orthorhombic AgBa$_{3}$F$_{7}$ in Cmcm / ML-r2SCAN / electronic dielectric constant 2.44
LiMg2CrPdF12 in C2/m / ML-HSE06 / electronic dielectric constant 2.41